Surrogate-model predictions

diamond (carbon), (Be_{C} + Be_{i}) complex; ML-DFT-HSE06; pairing energy (> 0 is attractive) for (Be_{C}–Be_{i})^0 formed from Be_{C}^1- + Be_{i}^1+: 3.51 eV